Rh host with Te solute at T = 600 K / ML-DFT-r2SCAN / intergranular segregation free energy: -0.9 eV
Ru host with Zn solute at T = 600 K / ML-DFT-r2SCAN / intergranular segregation free energy: -0.5 eV
Pb in Pt at 450 K / ML-DFT-r2SCAN / intergranular segregation free energy: -0.6 eV
K in Au at 600 K / ML-DFT-r2SCAN / intergranular segregation free energy: -1.0 eV